ML estimates for known or invented materials

According to ML-r²SCAN, cubic barium hafnium iridium oxide (Ba2HfIrO6) in Fm-3m, #225 has a bulk modulus of 183 GPa.
According to ML-r²SCAN, orthorhombic scandium ruthenium niobium germanide (ScRu2NbGe8) in Pna2_1, #33 has a bulk modulus of 134 GPa.
According to ML-r²SCAN, Li12Ca2ZnO3 in P63/mmc has a bulk modulus of 30 GPa.
At the ML-r²SCAN level, Sc4Pd3Sn in R-3m shows a bulk modulus of 107 GPa.
At the ML-r²SCAN level, orthorhombic intermetallic Co5Ir in Cmmm, #65 shows a bulk modulus of 222 GPa.
At the ML-r²SCAN level, tetragonal La3Fe6Co2Si3Sn2 in I4/mmm, #139 shows a bulk modulus of 87 GPa.
At the ML-r²SCAN level, GeAsTe3 in P21/c shows a bulk modulus of 12 GPa.
According to ML-r2SCAN+U, triclinic rubidium copper vanadium oxide (RbCu5V3O13) in P-1, #2 has a bulk modulus of 75 GPa.
According to ML-r²SCAN, tetragonal intermetallic Ag2Rh in I4/mmm, #139 has a bulk modulus of 135 GPa.
According to ML-r²SCAN, tetragonal La13Sc3Al2Pt2O2 in P4_2/mcm, #132 has a bulk modulus of 52 GPa.
According to ML-r²SCAN, tetragonal yttrium beryllium telluride (Y3BeTe2) in I4/mmm, #139 has a bulk modulus of 59 GPa.
At the ML-r2SCAN+rVV10 level, K2Ba3Ga18 in R-3m shows a bulk modulus of 46 GPa.
At the ML-r2SCAN+rVV10 level, tetragonal zinc copper nickel oxide (ZnCu2NiO4) in P-4, #81 shows a bulk modulus of 150 GPa.
At the ML-r²SCAN level, Li4ZrS4 in C2/m shows a bulk modulus of 44 GPa.
According to ML-r²SCAN, hexagonal intermetallic LaY2Ga6 in P6/mmm, #191 has a bulk modulus of 80 GPa.
According to ML-r²SCAN, tetragonal strontium copper gallium germanide (Sr2Cu3GaGe4) in P-4m2, #115 has a bulk modulus of 76 GPa.